Surrogate-model predictions

ML-r2SCAN+rVV10 predicts that a cubic Rb₂O(110)/cubic CdTe(110) stack has a work per unit area to separate the interface into two free surfaces of 0.93 J/m2.
ML-r2SCAN+rVV10 gives Pnma TiSi(001) on C2/m MgMoO4(110) (remark: this method failed a lab check: work of separation) a work per unit area to separate the interface into two free surfaces of 0.73 J/m2.
ML-r2SCAN+rVV10 predicts that Fd-3m Bi2Ir2O7(111) on P-3m1 PtSe2(0001) has a work per unit area to separate the interface into two free surfaces of 1.22 J/m2.
ML-r2SCAN+rVV10 gives Pm-3m HoMg(110) on Cmcm CaPtO3(110) (remark: this method failed a lab check: work of separation) a work per unit area to separate the interface into two free surfaces of 5.97 J/m2.
ML-r2SCAN+rVV10 predicts that a 1T-PdTe₂(0001)/hexagonal NiAs(101̄1) stack has a work per unit area to separate the interface into two free surfaces of 1.31 J/m2.
ML-r2SCAN+rVV10 predicts that a L12 HfIr₃(111)/hexagonal AlN(112̄0) stack (remark: this method failed a lab check: work of separation) has a work per unit area to separate the interface into two free surfaces of 2.88 J/m2.
ML-r2SCAN+rVV10 gives a hexagonal Ni₃N(0001)/rock-salt CdO(100) stack (remark: this method failed a lab check: work of separation) a work per unit area to separate the interface into two free surfaces of 2.05 J/m2.
ML-r2SCAN+rVV10 predicts that Pt(111) on GaN(10−10) (wurtzite structure) (remark: this method failed its lab check) has a reversible work per unit area to separate the interface into two free surfaces of 2.36 J/m2.
ML-r2SCAN+rVV10 predicts that an orthorhombic V₆Si₅(010)/monoclinic V₂O₅(001) stack (remark: this method failed a lab check: work of separation) has a work per unit area to separate the interface into two free surfaces of 1.88 J/m2.
ML-r2SCAN+rVV10 predicts that a cubic Mo₃Ga(100)/orthorhombic CaSO₄(010) stack (remark: this method failed a lab check: work of separation) has a work per unit area to separate the interface into two free surfaces of 0.87 J/m2.
ML-r2SCAN+rVV10 predicts that a rhombohedral BaSnF₆(011̄2)/tetragonal Ag₂BaGeS₄(001) stack has a work per unit area to separate the interface into two free surfaces of 0.41 J/m2.
ML-r2SCAN+rVV10 predicts that a La(001)/tetragonal zirconia-type HfO₂(001) stack (remark: this method failed a lab check: a work of adhesion's change between two substrates) has a reversible work per unit area to separate the interface into two free surfaces of 1.64 J/m2.
ML-r2SCAN+rVV10 gives a body-centered tetragonal In(101)/cubic V₃Sb(110) stack a work per unit area to separate the interface into two free surfaces of 3.24 J/m2.
ML-r2SCAN+rVV10 gives a hexagonal CdS(101̄0)/tetragonal Ba₂SnO₄(001) stack a work per unit area to separate the interface into two free surfaces of 0.67 J/m2.
ML-r2SCAN+rVV10 gives a hexagonal Ti₅Si₃(101̄1)/trigonal Ge₂Sb₂Te₅(0001) stack (remark: this method failed a lab check: work of separation) a work per unit area to separate the interface into two free surfaces of 2.16 J/m2.
ML-r2SCAN+rVV10 predicts that an orthorhombic KCuO₂(110)/orthorhombic Na₂PtO₂(011) stack has a work per unit area to separate the interface into two free surfaces of 0.96 J/m2.